Estimates, from a fitted model

# ML-estimated shear sound velocity [km/s]; ML-estimated bulk modulus [gigapascals]; ML-estimated Young's modulus E [gigapascals]
MgO<sub>2</sub>Si is 4.95, 100, 168
Cu<sub>0.75</sub>Li<sub>2.25</sub>PSe<sub>4</sub> is 1.98, 39, 40.0
AlGeNTi<sub>3</sub> is 4.56, 170, 262
BCoS is 4.55, 150, 252
FeN<sub>4</sub>Y<sub>2</sub> is 3.56, 140, 170
CsK<sub>2</sub>N is 1.39, 16, 14.5
Y<sub>0.92</sub>Nd<sub>0.08</sub>Fe<sub>1.67</sub> is 2.35, 90, 95
ZrSi<sub>0.97</sub>Sn<sub>0.03</sub>Se [P4/nmm, No. 129] is 3.44, 90, 170
Ti<sub>3.57</sub>Ge<sub>0.43</sub> is 3.43, 110, 153
Mg2Si0.79Ge0.01Sn0.19Sb0.01 is 4.30, 52, 100
PMoFe is 4.09, 240, 365
Li0.92Na0.08BiTe2 is 1.56, 30, 41.2
Er<sub>6</sub>MnSb<sub>2</sub> is 2.06, 65, 90
P<sub>4</sub>S<sub>22</sub>Yb<sub>11</sub> is 2.46, 62, 77
AsPd is 1.91, 120, 97
Ir<sub>6</sub>Tm<sub>7</sub> is 1.84, 140, 131
Zn<sub>0.185</sub>Cd<sub>0.555</sub>Fe<sub>0.18</sub>Mg<sub>0.08</sub>Al<sub>1.99</sub>O<sub>4</sub> [Fd-3m, No. 227] is 4.29, 200, 231
palladium(IV) chloride is 1.53, 16, 20.5
Ge<sub>4</sub>Hf<sub>2</sub>Pt<sub>4</sub>Zr is 2.07, 190, 158
AsBi<sub>3</sub>S<sub>7</sub> is 1.69, 32, 41.7
Er<sub>7</sub>Pt<sub>2</sub>Se<sub>2</sub> is 1.81, 80, 87
As<sub>2</sub>S<sub>6</sub>SbTl is 1.63, 21, 29.5
La<sub>3</sub>Si<sub>2</sub> is 2.35, 56, 78